# Output of a DFT surrogate for known or invented materials (not first-principles results)

crystal, space group, case, theory, result
ZrBe2Ba2O6, P31m, -, ML-r²SCAN, hole effective mass m_h* 2.08 mₑ
C16H20Co3N14O12, P-1, -, ML-r²SCAN+rVV10, hole effective mass m_h* 23.5 mₑ
MnCs2H9, Im-3, -, ML-r²SCAN, hole effective mass m_h* 12.4 mₑ
Y2MnIn4F8, P-4n2, carriers: holes, "ML-HSE06 with spin-orbit coupling where it matters, averaged at 300 K", HSE06 mean hole effective mass m_h* 1.38 mₑ
Na4Cr2O8·3H2O, Fdd2, -, ML-r²SCAN, hole effective mass m_h* 25.3 mₑ
Si6H5ZrSe2O4, Pc, -, ML-r²SCAN+rVV10, hole effective mass m_h* 2.36 mₑ
RhIn2AlSe3S2, R3m, -, ML-r²SCAN, hole effective mass m_h* 1.32 mₑ
UNa2Cl5F, Cm, -, ML-r²SCAN+rVV10, hole effective mass m_h* 27.8 mₑ
Ag2NaSbF8, P-1, -, ML-r²SCAN+rVV10, hole effective mass m_h* 8.9 mₑ
RbLiSiOSeS, C2/m, -, ML-r²SCAN+rVV10, hole effective mass m_h* 2.45 mₑ
PtBe7Zn8S16, P1, -, ML-r²SCAN+rVV10, hole effective mass m_h* 1.96 mₑ
Ac2SrSi2O8, R-3m, -, ML-r²SCAN+rVV10, hole effective mass m_h* 2.77 mₑ
C20H15N2OP, P-1, -, ML-r²SCAN+rVV10, hole effective mass m_h* 11.1 mₑ
C18H12N2O2, P-1, -, ML-r²SCAN+rVV10, hole effective mass m_h* 5.6 mₑ
CsRbLi4Sb2, Pmm2, -, ML-r²SCAN+rVV10, hole effective mass m_h* 0.49 mₑ
bismuth sulfochloride (BiSCl), Pnma, -, ML-r²SCAN+rVV10, hole effective mass m_h* 1.51 mₑ
Y2Sr2Se5, C2/m, -, ML-r²SCAN, hole effective mass m_h* 0.77 mₑ
PuCu2LaO2S2, P4mm, -, ML-r²SCAN, hole effective mass m_h* 7.3 mₑ
CaNiSe2O8, R-3, -, ML-r²SCAN+U, hole effective mass m_h* 4.4 mₑ
FrMoF6, C2/m, -, ML-r²SCAN+U, hole effective mass m_h* 28.8 mₑ
Ac4SiO8, Pnma, -, ML-r²SCAN, hole effective mass m_h* 3.07 mₑ
Fe2Cu4O5, C2, -, ML-r²SCAN+U, hole effective mass m_h* 5.3 mₑ
RhCoAc2O6, P2_1/c, -, ML-r²SCAN+U, hole effective mass m_h* 2.19 mₑ
YCaSiO3N, Pnma, -, ML-r²SCAN, hole effective mass m_h* 1.59 mₑ